Machine-learning estimates, not calculations

* I4/mmm Gd₂BiO₂(103) on a Cmcm Hf₃AlN(001) substrate: ML-predicted r²SCAN+rVV10 work of separation per unit area 2.37 J/m^2
* Cmcm Pd₃S(110) on a P6₃/mmc Ti₂GaN(101̄0) substrate: ML-predicted r²SCAN+rVV10 work of separation per unit area 2.39 J/m^2
* Fm-3m Rb2S(111) on P-3m1 SrMg2Bi2(10-11): ML-predicted r²SCAN+rVV10 work of separation per unit area 0.44 J/m^2
* Pnma YAlO₃(100) on a F4̄3m ZnS(110) substrate: ML-predicted r²SCAN+rVV10 work of separation per unit area 1.5 J/m^2
* Pm3̄m ScAl₃(110) on a Pmmn Cu₃Ge(100) substrate: ML-predicted r²SCAN+rVV10 work of separation per unit area 2.48 J/m^2
* Fd3̄m YPt₂(100) on a Pna2₁ ZnGeN₂(010) substrate: ML-predicted r²SCAN+rVV10 (remark: this method failed a lab check: work of separation) work of separation per unit area 2.73 J/m^2
* P4₂/mnm GeO₂(100) on a Fm3̄m RbH(100) substrate: ML-predicted r²SCAN+rVV10 work of separation per unit area 0.51 J/m^2
* P2₁2₁2 Pd₇Se₄(010) on an I4/m Ti₅Se₄(110) substrate: ML-predicted r²SCAN+rVV10 work of separation per unit area 1.64 J/m^2
* P4/mmm BaNb₇O₉(001) on an Im3̄m Mo(100) substrate: ML-predicted r²SCAN+rVV10 work of separation per unit area 2.41 J/m^2
* film of Sb(0001) on HfSiO₄(101) (zircon type): ML-predicted r²SCAN+rVV10 (remark: this method failed a lab check: a work of adhesion's change between two substrates) interface separation energy 0.45 J/m^2
* film of La(001) on ZrSi(111) (FeB type): ML-predicted r²SCAN+rVV10 (remark: this method has passed no lab check, and failed one on pairs that react) interface separation energy 2.25 J/m^2
* P-6m2 MoC(11-20) on P63/mmc Re(10-11): ML-predicted r²SCAN+rVV10 work of separation per unit area 6.19 J/m^2
* Pm3̄m Pd₃Sn(111) on a Fm3̄m Na₂O(111) substrate: ML-predicted r²SCAN+rVV10 (remark: this method failed a lab check: work of separation) work of separation per unit area 0.6 J/m^2
* Im3̄m W(110) on an I4₁/amd YSi₂(103) substrate: ML-predicted r²SCAN+rVV10 work of separation per unit area 3.63 J/m^2
* Fd-3m HfMo2(100) on Fm-3m Mg2Si(111): ML-predicted r²SCAN+rVV10 (remark: this method failed a lab check: work of separation) work of separation per unit area 2.93 J/m^2
* P6/mmm TaB₂(0001) on a R3̄m TlSbTe₂(0001) substrate: ML-predicted r²SCAN+rVV10 (remark: this method failed a lab check: work of separation) work of separation per unit area 1.07 J/m^2